Surrogate-model predictions

Calculations on P6/mmm ZrB2(0001) on P63/mmc MoSe2(0001) with estimated r2SCAN+rVV10 (remark: this method failed a lab check: work of separation) yield a W$_{sep}$ of 2.43 J m-2.

Calculations on Fm$\bar{3}$m ScS(100) deposited on Immm Na$_{2}$PtO$_{2}$(011) with estimated r2SCAN+rVV10 (remark: this method failed a lab check: work of separation) yield a W$_{sep}$ of 0.5 J m-2.

Calculations on P6/mmm HfB2(0001) on Cmcm LaRh(010) with estimated r2SCAN+rVV10 yield a W$_{sep}$ of 3.1 J m-2.

With estimated r2SCAN+rVV10, we obtain for Fd$\bar{3}$m LaRu$_{2}$(110) deposited on Fm$\bar{3}$m TiN(100) a W$_{sep}$ of 2.75 J m-2.

With estimated r2SCAN+rVV10, we obtain for Fd$\bar{3}$m NdPt$_{2}$(110) deposited on Pm$\bar{3}$m CuAu$_{3}$(110) a W$_{sep}$ of 3.24 J m-2.

With estimated r2SCAN+rVV10, we obtain for Pm$\bar{3}$m Ba$_{3}$SnO(100) deposited on P6$_{3}$/mmc Ti$_{2}$AlN(0001) a W$_{sep}$ of 2.09 J m-2.

With estimated r2SCAN+rVV10, we obtain for Fd$\bar{3}$m HfMo$_{2}$(111) deposited on Pbcn Mo$_{2}$C(010) a W$_{sep}$ of 5.35 J m-2.

With estimated r2SCAN+rVV10, we obtain for Pm$\bar{3}$m RuAl(110) deposited on Pnnm PtGe$_{2}$(010) a W$_{sep}$ of 3.03 J m-2.

With estimated r2SCAN+rVV10, we obtain for Pm$\bar{3}$m HfRu(110) deposited on I4/mmm NbPd$_{3}$(001) a W$_{sep}$ of 4.59 J m-2.

Calculations on I-4 Zr3Te(101) on I4/mmm In(101) with estimated r2SCAN+rVV10 yield a W$_{sep}$ of 2.03 J m-2.

Calculations on Be(0001) on Nb2C(0001) (anti-CdI2 structure) with estimated r2SCAN+rVV10 (remark: this method has passed no lab check, and failed one on pairs that react) yield a W$_{sep}$ of 4.5 J m-2.

With estimated r2SCAN+rVV10, we obtain for Pm-3m TbZn(100) on Pm-3m SrMg(111) a W$_{sep}$ of 1.61 J m-2.